# Surrogate-model predictions for real and hypothetical materials (not calculations)

With ML-DFT-r2SCAN, we obtain for LiMgVO4 (Cmcm) a Debye temperature θD from the average phonon frequency of 798 K.
Calculations on K2LiYF6 (Cmc21) with ML-DFT-r2SCAN yield a Debye temperature θD from the average phonon frequency of 449 K.